# Approximate values from a learned model for possibly hypothetical materials (not calculations)

Compound, Method, Remark, Schottky barrier Φ_n [eV]
P63/mmc Pm(0001) on Pnma CuSbS2(001), ML-r2SCAN+rVV10 with HSE06 band edges, this method failed a lab check; 4f levels left out, 0.58